Ba6In2SnSe11 displays an ML-estimated band gap E_g of 2.09 electronvolts.